Please note that all values here are machine-learned estimates of the indicated method's results, not actual calculations or measurements. Some random noise has been added.

ML-predicted HSE06 pair dissociation energy (energy needed to split the neutral pair into isolated neutral defects) for the first-neighbour pair formed by N substituting for Ge and an extra Ru atom between lattice sites in SiGe, ordered as zinc blende (the real alloy is random): 1.8 eV.
Within the ML-predicted HSE06 approximation, the defect binding energy (pair and separate parts all uncharged, positive means bound) for Na on a host lattice site in the first coordination shell of a single vanadium interstitial in germanium takes the value 2.6 eV.
Evaluating the binding energy (energy released when two neutral defects form a neutral pair) for InP (F-43m) containing the V_In defect and substitutional Te on the P site as nearest neighbours with ML-predicted HSE06 gives 1.98 eV.
For the relaxed separation work for Nb(110) deposited over F at 10.2 atoms per nm² on Ru-ended RuSi(111) (caesium chloride structure) (remark: not checked against measurements), the ML-predicted r2SCAN value is about 0.2 J/m2.
Going by ML-predicted HSE06, the pair binding strength (energy by which the neutral pair lies below its separate neutral constituents) for the B-on-Si substitution adjacent to the Cu_i defect in orthorhombic Si2N2O should be 5.1 eV.
[ML-predicted r2SCAN+rVV10] The relaxed film-substrate work of separation for Fe(110) on Sc2O3(110) (bixbyite structure) with 7.3 atoms/nm² of Mn where the two meet (remark: this method failed a lab check: a work of adhesion's change between two substrates) is 2.5 J/m2.
The ML-predicted r2SCAN prediction for the segregation energy per atom (most stable interface position minus a position inside the semiconductor) of the C_Si substitutional defect at the junction of PdCu3 and SiGe(110) (remark: an idealized interface) is -0.3 eV.
Entry for the Ni(111)/zircon-type HfSiO4(100) boundary decorated with 5.1 atoms of Al per square nanometre (remark: not checked against measurements): ML-predicted r2SCAN relaxed separation work (lower of the values for leaving the impurity on the film or on the substrate) = 0.87 J/m².
The ML-predicted r2SCAN prediction for the interfacial segregation energy of an interface between Re and SiGe(001) containing the Mo_i defect (remark: an idealized interface) is -3.0 eV.
Entry for Te substituting for Si at the Si(110) face beneath a layer of RhSi (remark: an idealized interface): ML-predicted r2SCAN energy of segregation (dopant at the optimal interface site minus dopant in the semiconductor) = -1.9 eV.
Using ML-predicted HSE06, we find that the binding energy (separated minus paired, all defects neutral) for the first-neighbour pair formed by one Ti atom in an interstitial position and an extra N atom between lattice sites in Y2O3 is 5.7 eV.
